Learned estimates of DFT results for known or invented materials.

Calculations on Zr at the Sc position (Zr_Sc) in triclinic Sc₂S₃ [P1̄] (in the growth limit that most favours this defect) with ML-r2SCAN with HSE06 band edges (remark: further charges may be stable) yield a formation energy with Fermi level in mid gap of -0.5 eV.

Calculations on Pt2Pb4S3O9 [P42212] with ML-r2SCAN yield a bulk modulus of 65 GPa.

With ML-r2SCAN, we obtain for the (010) surface of Cs2SrTe2 [Ibam] an ionization potential of 4.0 eV.

With ML-r2SCAN, we obtain for hexagonal YZrZn₁₀(213̄0) [P6̄m2] a surface energy of 1.4 J/m2.

With ML-r2SCAN, we obtain for Li in Ag at 600 K a free energy of segregation to grain boundaries of -0.1 eV.

With ML-r2SCAN+rVV10, we obtain for Nb(110) on Si-ended RuSi(111) (caesium chloride structure) (remark: this method failed a lab check) a work of separation of 4.2 J/m².

With ML-HSE06, we obtain for Sb on the Zn site (Sb_Zn) in monoclinic Zn₃Sb₂As₄ [P2₁/c] (remark: further charges may be stable) a transition level above valence band (0/-1) of 0.8 eV.

With ML-r2SCAN+rVV10 with HSE06 band edges, we obtain for Pm-3m CsHgF3(110) on R-3m Bi2Te3(0001) a valence offset (film less substrate) of -1.6 eV.

With ML-r2SCAN+rVV10 with HSE06 band edges, we obtain for Fm-3m Pt(100) on P-3m1 Mg3Sb2(0001) (remark: this method failed a lab check) an electron barrier of 0.0 eV.

Calculations on monoclinic Sb₂Te₃ [C2/m] with ML-r2SCAN, without spin-orbit coupling, over all directions yield an electron effective mass of 0.16 m_e.

With ML-r2SCAN with HSE06 band edges, we obtain for the H-terminated diamond (111)–Ca₅Si₃ interface (remark: this method failed a lab check) an electron barrier of 3.7 eV.

With ML-r2SCAN, we obtain for tetragonal LaScSn₆ [P4/mmm] an estimated band gap of 0.0 eV.

With ML-r2SCAN, we obtain for iron-cobalt-molybdenum-nickel metallic glass (63 at.% Fe, 19 at.% Co, 11 at.% Mo and 7 at.% Ni) (remark: a learned potential made the glass) a formation energy of 0.2 eV/atom.

Calculations on orthorhombic FeNiRhGa(211) [Pmc2₁] with ML-r2SCAN yield a work function of 4.7 eV.

With ML-r2SCAN, we obtain for the amorphous HfSiO₄/crystalline Zr₃NbN₄ interface (remark: a learned potential made the glass) a unrelaxed work of separation of 1.4 J/m².

Calculations on tetragonal BaAgF₄ [I4/mcm] with ML-r2SCAN and HSE06 yield a static dielectric constant of 7.

With ML-HSE06, we obtain for orthorhombic RaYAgTe₂Se [Cmcm] an electronic permittivity of 7.2.

Calculations on a-Ge₁₉.₂Al₁₉.₂O₅₀.₅N₁₁.₁ with ML-r2SCAN with HSE06's shift (remark: a learned potential made the glass; this method failed a lab check) yield an estimated Tauc gap of 4.1 eV.

With ML-r2SCAN+rVV10 with HSE06 band edges, we obtain for the Pt (111)/1L-PtTe₂ contact (remark: this method failed a lab check) an electron barrier of 1.0 eV.

Calculations on the BeTe (001)–MoNi₃ interface with ML-r2SCAN with HSE06 band edges (remark: this method failed a lab check) yield an electron barrier of 2.2 eV.

Calculations on the (112̄) face of monoclinic ScVO(PO₄) [C2/c] with ML-r2SCAN yield an ionization potential of 3.9 eV.

With ML-r2SCAN+rVV10, we obtain for MgSrCa2Te4 [P2/m] (at 300 K) an isotopically pure lattice thermal conductivity of 2.8 W/(m K).

With ML-r2SCAN, we obtain for tetragonal Na₅Nd₄Si₄O₁₆H [I4̄] an electron effective mass of 0.8 m_e.

With ML-r2SCAN, we obtain for the (11-20) surface of Ba4SnO6 [R-3c] an ionization potential of 3.6 eV.

With ML-r2SCAN, we obtain for hexagonal SrAgGe(101̄3) [P6₃/mmc] a surface energy of 0.7 J/m2.

Calculations on the ZnS (001)–NbNi₃ interface with ML-r2SCAN yield an interface energy of 1.1 J/m².

With ML-r2SCAN+rVV10, we obtain for a Fm3̄m BaTe (100)/Pm3̄m CsPbCl₃ (100) stack (remark: this method failed a lab check) a work of separation of 0.5 J/m².

With ML-r2SCAN+rVV10 with HSE06 band edges, we obtain for P6₃/mmc Sm (0001) on top of P6₃/mmc BaAgP (0001) (remark: this method failed a lab check; 4f levels left out) an electron barrier of 0.8 eV.

With ML-r2SCAN+rVV10 with HSE06 band edges, we obtain for Rh (001) deposited on YAlO₃ (001) an electron barrier of 3.9 eV.

Calculations on tetragonal SrCa₂GeO(112) [P4/mmm] with ML-r2SCAN yield a work function of 2.0 eV.

With ML-r2SCAN+rVV10 with HSE06 band edges, we obtain for C at the P position (C_P) in monoclinic Sr₅P₈ [C2/m] (remark: further charges may be stable) a transition level above valence band (+1/0) of 0.4 eV.

Calculations on monoclinic Zr₂SiC₂(131) [C2/c] with ML-r2SCAN yield a surface energy of 1.6 J/m2.